These calculated values have been blurred a little, so none is exact

crystal & space group & case & theory & remark & result \\
\hline
Y2O3 & - & +2 state of interstitial Zr atoms, bixbyite & approximate r2SCAN & If the spin changes on the way, to 2 unpaired electrons, the barrier in r2SCAN could be as low as 2.01 eV; If the spin changes on the way, to 2 unpaired electrons, the barrier in HSE06 could be as low as 1.94 eV & kinetic barrier to long-range diffusion (in all three dimensions) 1.89 eV \\
zinc-blende InP & - & Se_P-V_In complex & approximate HSE06 & Se_P–v_In can rearrange into a lower defect & ε(0/-1) measured down from the conduction band edge 0.97 eV \\
cubic diamond (C) & - & Mg_C-O_C pair & approximate HSE06 & - & transition level above valence band (+2/+1) 0.71 eV \\
monoclinic ZrO2 & - & nearest-neighbour pair of a single Ti atom replacing Zr and O at an interstitial site & approximate HSE06 & the host may rearrange around Ti_Zr(+2) & binding energy evaluated at the host's own trapped hole's level 0.03 eV \\
α-Al2O3 & R-3c & complex of Ge on the Al sublattice and an empty Al lattice site at nearest-neighbour separation & approximate HSE06 & Ge_Al–v_Al can rearrange into a lower defect & -1/-2 level relative to the VBM 1.55 eV \\
Hf0.5Zr0.5O2 in hafnia's polar orthorhombic form, with Hf and Zr in alternate (001) planes & - & La on Zr's site next to Ta on Hf's site & approximate HSE06 & - & energy released by the reaction La_Zr(0) + Ta_Hf(+1) → La_Zr–Ta_Hf(+1) 0.31 eV \\
4H-SiC & - & phosphorus on the carbon site beside nitrogen replacing a carbon atom & approximate HSE06 & - & fixed-charge binding energy (q = +1) 0.2 eV \\
wurtzite GaN & P63mc & Ca_Ga-V_N pair & approximate HSE06 & - & E(+2/+1) − E_VBM 0.58 eV \\
rutile GeO2 & - & As_Ge-As_Ge complex & approximate HSE06 & at or just beyond a band edge in HSE06 & transition level above valence band (0/-2) 3.85 eV \\
2H-WSe2 & - & interstitial H and Re on the W sublattice side by side & approximate HSE06 & - & transition level below conduction band (+1/0) 1.02 eV \\
β-Ga2O3 & - & Hf on Ga's site next to a vacancy of O & approximate HSE06 & - & binding energy (positive if they attract) (between neutral defects) -0.67 eV \\
monoclinic HfO2 & P21/c & S_O-Li_i complex & approximate HSE06 & a level of S_O–Li_i may be missing & binding energy (positive if they attract) (S_O(0) + Li_i(+1) → S_O–Li_i(+1)) -0.09 eV \\
HfSiO4 & I41/amd & F at a site normally held by O immediately neighbouring a single La atom replacing Hf & approximate HSE06 & - & transition level above valence band (+1/0) 0.57 eV \\
crystalline InGaZnO4, with Ga and Zn ordered in rows & - & vacancy on the Ga site beside an Al atom occupying a Ga site & approximate HSE06 & the host may rearrange around Al_Ga–v_Ga(0); Al_Ga–v_Ga can rearrange into a lower defect; the host may rearrange around v_Ga(0); v_Ga can rearrange into a lower defect & binding energy in the neutral charge state 0.04 eV \\
wurtzite AlN & P63mc & Ga_Al-V_Al pair & approximate HSE06 & Ga_Al–v_Al can rearrange into a lower defect; v_Al can rearrange into a lower defect & reaction energy gain for Ga_Al(0) + v_Al(-2) → Ga_Al–v_Al(-2) 0.07 eV \\
La2O3 & - & Y_La bound to a nearest-neighbour La vacancy in charge state -3, hexagonal & approximate r2SCAN & - & kinetic barrier to long-range diffusion (within the (0 0 1) plane) 1.46 eV \\
orthorhombic Si2N2O & - & one H atom in an interstitial position with H at an interstitial site as its nearest neighbour & approximate HSE06 & - & complex binding energy for total charge 0 3.54 eV \\
Ag & - & Zr(Ag) diffusing via V(Ag), fcc & approximate r2SCAN & - & diffusion barrier (in all three dimensions) 0.95 eV \\
TiO2 & - & W on Ti moving with a neighbouring V_Ti [-2], rutile & approximate r2SCAN & - & migration barrier (along [0 0 1]) 2.92 eV \\
YOF & R-3m & Zr_Y bound to a nearest-neighbour Y vacancy with charge -2, rhombohedral & approximate r2SCAN & In r2SCAN the search met a form with two or more host atoms on other elements' sites, 3.0 eV under the path's top & hopping barrier for long-range diffusion (within the (0 0 1) plane) 3.21 eV \\
Si & Fd-3m & vacancy-mediated B_Si (V_Si partner) with charge 0, diamond-cubic, unpaired electrons: 1 & approximate HSE06 & - & migration barrier (in all three dimensions) 2.35 eV \\
germanium & - & diffusing Mn interstitials, q = +2, unpaired electrons: 5 & approximate r2SCAN & - & long-range migration barrier (in all three dimensions) 0.38 eV \\
wurtzite ZnO & - & N substituting for O next to S replacing an O atom & approximate HSE06 & N_O–S_O can rearrange into a lower defect & binding energy (positive if they attract) (between neutral defects) 0.27 eV \\
ZnTe & F-43m & Pt migration by the interstitial mechanism, zinc-blende, charge 0 & approximate HSE06 & - & migration barrier (in all three dimensions) 0.35 eV \\